Read every value below as a machine-learned estimate of what the stated method would give, not as a calculation or measurement. Some random noise has been added.

The surrogate r2SCAN data give the best-site segregation energy (interface minus semiconductor interior) for one Ni atom in an interstitial position at the interface that Si(110) forms with CoSi2 (remark: an idealized interface) as about -1.2 eV.
Within surrogate r2SCAN, the interfacial segregation energy for the Yb/SiGe(110) heterointerface hosting a single Mo interstitial (remark: an idealized interface) comes to -1.7 eV.
We report the surrogate r2SCAN relaxed separation energy per unit area for the Cu(001)/ζ-Fe2N-type V2C(111) interface after the addition of O at 0.43 monolayer coverage (remark: not checked against measurements) as 1.3 J/m².
Property: relaxed film-substrate work of separation; system: paratellurite-type TeO2(101) coated with V(110), with a sheet density of 2.3e14 O atoms per cm² at the boundary (remark: this method failed a lab check: a work of adhesion's change between two substrates); surrogate r2SCAN+rVV10 value: 4.3 J/m2.
In the case of a pair of adjacent defects in Al2O3 (C2/m) comprising a single Sr atom replacing Al and F substituting for O, the binding energy (cost of moving the two defects far apart, all species neutral) from surrogate HSE06 is 6.3 eV.
The entry for CuPd(110) on PdCoO2(01-12) (delafossite structure) with C at 9.7 atoms per nm² between them (remark: this method has passed no lab check, and failed one on pairs that react) records the surrogate r2SCAN+rVV10 relaxed separation energy per unit area as 1.48 J/m².
